Cs6H18Pt2AuI3 (space group I4/mmm) by ML-r2SCAN+rVV10 shifted to the HSE06 gap → predicted absorption onset energy minus bandgap 0.11 eV